Rh₁₁Se₁₈ (space group P1) by ML-r2SCAN+rVV10 => mean sound speed 2.64 km/s
BaCuSiO₃F₂ (space group P6₃/m) by ML-r²SCAN => mean sound speed 3.20 km/s
Y7HfScSb3As4 (space group P2/m) by ML-r²SCAN => mean sound speed 3.17 km/s
SrIrZn6 (space group P4/mmm) by ML-r²SCAN => mean sound speed 2.04 km/s
YZnSbO₄ (space group Imma) by ML-r2SCAN+U => mean sound speed 3.01 km/s
Sr2Ir4ZnGa3 (space group P-4m2) by ML-r²SCAN => mean sound speed 2.22 km/s
MoTa₈ (space group I4/mmm) by ML-r²SCAN => mean sound speed 2.30 km/s
Pb₄GeTe₅ (space group R3̄m) by ML-r²SCAN => mean sound speed 2.13 km/s
AlGaCu₂S₄ (space group I4̄2m) by ML-r2SCAN+rVV10 => mean sound speed 3.43 km/s
IrBaGe (space group P2₁3) by ML-r²SCAN => mean sound speed 1.56 km/s
AgSnBa (space group Pnma) by ML-r²SCAN => mean sound speed 1.94 km/s
Ga₆Pr₂Ge₃ (space group P6̄2m) by ML-r²SCAN => mean sound speed 2.36 km/s
Pd₅Os₂Ir₅Ag₃Mn₅ (space group Fm3̄) by ML-r²SCAN => mean sound speed 2.68 km/s
NZn4In4 (space group I4/mcm) by ML-r²SCAN => mean sound speed 1.86 km/s
FeGaCa₄ (space group P4/mmm) by ML-r²SCAN => mean sound speed 2.93 km/s
C₁₀H₁₂I₄N₂Pb (space group P2₁/c) by ML-r2SCAN+rVV10 => mean sound speed 1.40 km/s